Within ML-r2SCAN, SrMgPtGe2 (strontium magnesium platinum germanide) (I-4m2) is found to have a transverse sound speed of 2.5 km/s.
Within ML-r2SCAN, Sr2PdCu3 intermetallic (Pmm2) is found to have a transverse sound speed of 2.0 km/s.